amorphous Sb24Ga12S64 by ML-HSE06 (remark: a learned potential made the glass) → predicted band gap excluding tail states 2.17 eV
a-SiO$_2$-La$_2$O$_3$-Al$_2$O$_3$-Ta$_2$O$_5$ (21.1 mol% La$_2$O$_3$, 14.1 mol% Al$_2$O$_3$ and 5.6 mol% Ta$_2$O$_5$, balance SiO$_2$) by ML-HSE06 (remark: a learned potential made the glass) → predicted band gap E$_g$ including band-tail states 5.59 eV